Estimated by a model fitted to DFT

P6222 TaGe2(0001) on I4/mcm KInTe2(100)
functional: ML-predicted r2SCAN+rVV10
remark: this method failed a lab check: work of separation
work of separation: 1.11 J/m²

Im-3m Nb(110) on I4/m Ga2Te5(121)
functional: ML-predicted r2SCAN+rVV10
remark: this method failed a lab check: work of separation
work of separation: 2.83 J/m²

rhombohedral RbSmS2(0001)/rhombohedral NiBr2(0001)
functional: ML-predicted r2SCAN+rVV10
work of separation: 0.2 J/m²

cubic Ti3AlN(110)/cubic ZnCr2O4(100)
functional: ML-predicted r2SCAN+rVV10
remark: this method failed a lab check: work of separation
work of separation: 4.3 J/m²

P-3m1 PtSe2(0001) on Fm-3m PtIn2(111)
functional: ML-predicted r2SCAN+rVV10
work of separation: 0.72 J/m²

tetragonal Y2BiO2(001)/hexagonal MgMoN2(10-12)
functional: ML-predicted r2SCAN+rVV10
remark: this method failed a lab check: work of separation
work of separation: 2.46 J/m²

tetragonal WSi2(110)/orthorhombic Ta5B6(010)
functional: ML-predicted r2SCAN+rVV10
work of separation: 5 J/m²

hexagonal LaZn5(10-10)/orthorhombic Fe3Al2Si4(001)
functional: ML-predicted r2SCAN+rVV10
work of separation: 2.89 J/m²

P-6m2 MoC(10-10) on C2/c SrAl4O7(100)
functional: ML-predicted r2SCAN+rVV10
remark: this method failed a lab check: work of separation
work of separation: 0.64 J/m²

cubic NaBr(110)/tetragonal AlInP2(112) [zincblende (110)]
functional: ML-predicted r2SCAN+rVV10
work of separation: 0.74 J/m²

orthorhombic Zr2Se(100)/hexagonal Tm(10-10)
functional: ML-predicted r2SCAN+rVV10
work of separation: 2.29 J/m²

P42/mnm GeO2(100) on Fm-3m K2S(110)
functional: ML-predicted r2SCAN+rVV10
work of separation: 0.56 J/m²

tetragonal PdHg(110)/cubic Au(100)
functional: ML-predicted r2SCAN+rVV10
work of separation: 2.23 J/m²

cubic HoTe(100)/hexagonal Re(0001)
functional: ML-predicted r2SCAN+rVV10
work of separation: 2.28 J/m²

cubic Bi12GeO20(110)/orthorhombic ScAlO3(100)
functional: ML-predicted r2SCAN+rVV10
work of separation: 1.17 J/m²

orthorhombic LaRh(010)/cubic V3Si(110)
functional: ML-predicted r2SCAN+rVV10
work of separation: 2.62 J/m²

orthorhombic IrGe(001)/orthorhombic Na2PtO2(011)
functional: ML-predicted r2SCAN+rVV10
remark: this method failed a lab check: work of separation
work of separation: 0.95 J/m²

hexagonal Hf(0001)/tetragonal AgYTe2(100)
functional: ML-predicted r2SCAN+rVV10
remark: this method failed a lab check: work of separation
work of separation: 2.11 J/m²

cubic Al(111)/hexagonal MoN(11-20)
functional: ML-predicted r2SCAN+rVV10
work of separation: 3.2 J/m²

F-43m CdS(100) on Fd-3m MgAl2O4(100)
functional: ML-predicted r2SCAN+rVV10
work of separation: 2.07 J/m²

cubic YB6(110)/TiSi2(001) [Fddd]
functional: ML-predicted r2SCAN+rVV10
work of separation: 2.74 J/m²

cubic SrTl(111)/orthorhombic ZrO2(210)
functional: ML-predicted r2SCAN+rVV10
remark: this method failed a lab check: work of separation
work of separation: 1.45 J/m²

cubic LiGa(110)/tetragonal FePd(101)
functional: ML-predicted r2SCAN+rVV10
work of separation: 2.54 J/m²

trigonal Ta2C(01-11)/orthorhombic BeSiN2(100)
functional: ML-predicted r2SCAN+rVV10
remark: this method failed a lab check: work of separation
work of separation: 2.65 J/m²